Surrogate-model predictions

According to ML-estimated r²SCAN+rVV10, Zr(0001) on NaCl(110) (rock salt structure) (remark: this method failed a lab check: a work of adhesion's change between two substrates) has a work of separation of 0.89 J/m².
According to ML-estimated r²SCAN+rVV10, hafnium dihydride (101) on Cr3C (010) has a work of separation of 3.95 J/m².
At the ML-estimated r²SCAN+rVV10 level, niobium diselenide (0001) on CuBS2 (110) (remark: this method failed a lab check: work of separation) shows a work of separation of 0.3 J/m².
At the ML-estimated r²SCAN+rVV10 level, ScAlN2 (110) [wurtzite (10-10)] on calcium oxide (100) shows a work of separation of 1.48 J/m².
At the ML-estimated r²SCAN+rVV10 level, Co2Al9 (001) on sodium chloride (100) (remark: this method failed a lab check: work of separation) shows a work of separation of 0.34 J/m².
At the ML-estimated r²SCAN+rVV10 level, ruthenium (10-10) on Th2N2Te (101) (remark: this method failed a lab check: work of separation) shows a work of separation of 1.95 J/m².
At the ML-estimated r²SCAN+rVV10 level, indium (110) on NiSi3P4 (100) (remark: this method failed a lab check: work of separation) shows a work of separation of 1.24 J/m².
According to ML-estimated r²SCAN+rVV10, Pd4Se (001) on bismuth ruthenate (100) has a work of separation of 2.12 J/m².
According to ML-estimated r²SCAN+rVV10, I4/mmm TiAl3(101) on P63/mmc Zr(10-11) has a work of separation of 3.38 J/m².
At the ML-estimated r²SCAN+rVV10 level, magnesium (10-11) on AuSn4 (001) shows a work of separation of 1.3 J/m².
At the ML-estimated r²SCAN+rVV10 level, Fd-3m YIr2(111) on Fm-3m Al(111) shows a work of separation of 3.81 J/m².
At the ML-estimated r²SCAN+rVV10 level, zirconium monotelluride (10-10) on gallium phosphide (110) (remark: this method failed a lab check: work of separation) shows a work of separation of 0.38 J/m².
At the ML-estimated r²SCAN+rVV10 level, tetragonal molybdenum dioxide (100) on Pd3B (110) shows a work of separation of 1.58 J/m².
According to ML-estimated r²SCAN+rVV10, Pnma YCuS2(001) on R-3m KYS2(0001) has a work of separation of 0.62 J/m².
At the ML-estimated r²SCAN+rVV10 level, Fm-3m HfO2(111) on P-3m1 Mg3Nb6O11(0001) shows a work of separation of 1.52 J/m².
According to ML-estimated r²SCAN+rVV10, Pnma Ir2Si(010) on Pnma Pd3B(001) has a work of separation of 3.8 J/m².
At the ML-estimated r²SCAN+rVV10 level, calcium (001) on top of zinc tungstate (010) (remark: this method failed a lab check: a work of adhesion's change between two substrates) shows a work of separation of 1.88 J/m².
At the ML-estimated r²SCAN+rVV10 level, aluminum (110) on copper indium telluride (001) (remark: this method failed a lab check: work of separation) shows a work of separation of 0.96 J/m².
At the ML-estimated r²SCAN+rVV10 level, CuAl (10-1) on aluminum nitride (10-10) (remark: this method failed a lab check: work of separation) shows a work of separation of 1.92 J/m².
According to ML-estimated r²SCAN+rVV10, R-3m PtTe(0001) on Pnma SrCaGe(100) (remark: this method failed a lab check: work of separation) has a work of separation of 0.99 J/m².
According to ML-estimated r²SCAN+rVV10, I4/mmm TiAl3(101) on I4/mmm Mn2Au(001) has a work of separation of 3.3 J/m².
According to ML-estimated r²SCAN+rVV10, CuAu3 (111) on ThRh3 (100) has a work of separation of 3.07 J/m².
According to ML-estimated r²SCAN+rVV10, thorium monoselenide (100) on thorium (110) has a work of separation of 1.53 J/m².
At the ML-estimated r²SCAN+rVV10 level, ZrMo2 (110) on molybdenum trioxide (100) (remark: this method failed a lab check: work of separation) shows a work of separation of 3.82 J/m².
According to ML-estimated r²SCAN+rVV10, Fm-3m Pb(110) on Pnnm Pd2B(101) has a work of separation of 2 J/m².
According to ML-estimated r²SCAN+rVV10, cobalt aluminide (110) on top of tungsten disilicide (101) (remark: this method has passed no lab check, and failed one on pairs that react) has a work of separation of 4.18 J/m².
According to ML-estimated r²SCAN+rVV10, nickel nitride (11-21) on titanium carbide (100) has a work of separation of 2.89 J/m².
According to ML-estimated r²SCAN+rVV10, ditantalum boride (001) on strontium oxide (100) (remark: this method failed a lab check: work of separation) has a work of separation of 1.24 J/m².
At the ML-estimated r²SCAN+rVV10 level, CaGa4O7 (100) on silicon disulfide (100) shows a work of separation of 0.45 J/m².
According to ML-estimated r²SCAN+rVV10, zinc metatitanate (0001) on silica (101) [P41212] has a work of separation of 2.14 J/m².
According to ML-estimated r²SCAN+rVV10, tantalum nitride (11-20) [P-62m] on tin monosulfide (100) (remark: this method failed a lab check: work of separation) has a work of separation of 0.56 J/m².
At the ML-estimated r²SCAN+rVV10 level, P63/mmc MnSb(10-10) on Pbcn Rh2O3(001) (remark: this method failed a lab check: work of separation) shows a work of separation of 2.3 J/m².